Estimates, from a fitted model

# ML-estimated bulk modulus B [GPa]
Mo3Sb5.58Nd1.42: 96
nickel pernitride (Pa-3): 227
nickel(II) stannate: 185
BaBiO2F: 49.8
Mn12Fe4Pb: 112
Be4Ge2H2O9: 78
Fe28.4Ir42.6Si29: 249
MnNbF7 (P21/m): 18.1